Estimates, from a fitted model

Columns: ML-estimated microhardness [GPa]; ML-estimated Young's modulus E [GPa]; ML-estimated Debye temperature θ_D [kelvin]
SrLi2Mg2Si2: 3.22 76 434
B5.76LaSn0.1: 22.8 292 715
Ir0.993Pt0.009Os0.01Sb0.989S0.993 (P213): 12.9 226 340
Li7B3 (#186): 2.25 39.3 492
In1.91Sn0.09O3: 8.4 169 418
Y2Zr2O7 (Fd-3m): 12.5 232 579
Tl2Ge(SiO3)2: 3.98 58 270
Mn3C2: 16.4 309 602
Ta0.28Nb0.72C: 16.4 485 709
CuSbTe: 2.67 56 197
Mn0.92Fe0.08SiO3: 6.9 131 552
FeCoRh: 2.20 181 364
TlNi3S3: 2.32 57 223
YbMg2P2: 6.0 110 380
Fe0.08Cr0.0686V1.82Mn0.03Ge0.0014O3: 12.8 202 587
Ag3BiSe3: 0.90 25.5 127
ScMnSiN3O12: 2.76 51 377
SmSeF: 4.00 117 305
Nd0.02Gd2.98Sc1.994Ga3Cr0.006O12 (#230): 12.3 200 495
Gd0.2Y0.8B5.7: 21.3 204 665
Hf3C0.95O0.05N2 (#225): 28.4 439 484
SrNd2Ga2O7: 9.4 203 492
Cd4TeSe3: 0.82 42.3 175
Cr2PtS4: 4.91 116 325
La3Ga5O12: 10.2 156 452
Rh8Ge2B3 (#59): 8.1 190 342
Mn2RhB2: 12.1 276 520
NbW: 4.28 225 318
Mg(InC)2 (#164): 4.87 129 366
NiB4: 25.8 365 891
Mg2CoRh5Si2: 7.7 215 374
Mo2O6Rb2Te: 2.39 29.0 197